Estimates, from a fitted model

ML-estimated elastic stiffness constant C11 [GPa]
GaAsS4 42.1
CeIr4Sb12 188
Cd10 K6 Te13 38.9
K1.5Li0.5O (Fm-3m) 67
Ca0.081Mg0.069Al1.9Fe2.925Si3S2.4O9.6 228
MgSn8Co4 180
S1 Te1 Ti1 97
ScTiSbO6 283
Cs3 La1 Se3 30.3
Ho0.4Sm0.6Rh10Mo2 361
Al1 F9 Fe2 80
As1 Ga1 P1 Yb1 139
Gd3 Si2 129
Mn2.43Fe0.47Ca0.12Sc0.099Al1.881Si3O12 307
Ni2Lu1.8In0.2 151
Bi2 O7 Sn2 270
N1 P1 (Fm-3m) 326
In0.95Sn0.05 51
CdBr 30.9
Ag0.95Au0.05 131
Mn0.9Fe0.1Si 322
Cl9 Rb3 Tl2 20.2
C1 Mo1 618
F1 H1 Ni1 151
Ag1 Eu1 O2 147
Mo1 Nb1 Ni1 359
B9 Er1 W3 543
Rb0.85Na0.15F 58
Ba1 F12 P2 31.9
V0.63Cr0.37 324
Ge1 Ti1 228
B2 C1 Rh2 Tb1 288